ML ZrNCl/In(001) by ML-r2SCAN+rVV10 → unrelaxed work of separation 0.3 J/m²
LiNaAg4V2O8 [P-1] by ML-r2SCAN+rVV10 → electron effective mass 1.3 electron masses
MgSiAsP [I212121], Au in an interstitial position by an ML model of the study of a defect (r2SCAN, against HSE06's band edges) (remark: further charges may be stable) → defect's formation energy in mid-gap, under the growth that favours it 1.5 eV
SrZnTi2N4 [P-1] by ML-r2SCAN+rVV10 → predicted band gap 2.0 eV
SrZn2O3 [Immm] by ML-r2SCAN meta-GGA → electronic permittivity by r2SCAN 4.2
Cmcm Ta3N5(110) on I41/amd ZrSiO4(110) by ML-r2SCAN+rVV10 with HSE06 band edges → valence offset (film less substrate) 2.8 eV
Fe3CoN [Pm-3m] by ML-r2SCAN meta-GGA → shear modulus 77 GPa
alpha-UO2(OH)2 by ML-r2SCAN and r2SCAN+rVV10 → electronic permittivity 4.0
Co(110) (Fm-3m)/InP(110) (F-43m) by ML-r2SCAN+rVV10 (remark: this method failed a lab check) → work of separation 2.8 J/m²
Sb5P3Se2S [Pmm2] by ML-r2SCAN meta-GGA → hole mass 0.25 m_e
Mn(TeO3)2 [P21/c] by ML-r2SCAN meta-GGA → static dielectric constant 13
β-Al0.5In0.5GaO3/β-Al0.25Ga1.75O3 heterojunction, strained to β-Al0.75Ga1.25O3 (−201) by an ML model of a dielectric-dependent hybrid+SOC (remark: this method failed a lab check) → hole barrier from the first layer into the second 0.5 eV